ML-DFT-r2SCAN gives a neutral missing Be atom (v_Be) in TaBeGa (C2/m) (Be-rich) a formation energy of 1.4 eV.
ML-DFT-r2SCAN gives a neutral B vacancy in BAl3O6 (P-1) (B-rich) a formation energy of 10.7 eV.
ML-r2SCAN+rVV10 gives a neutral missing Ti atom (v_Ti) in Ti13Bi3 (Amm2) (Ti-rich) a formation energy of 0.9 eV.
ML-DFT-r2SCAN predicts that a neutral missing Cu atom (v_Cu) in Mn2Cu3 (P4/nmm) (Cu-rich) has a formation energy of 1.1 eV.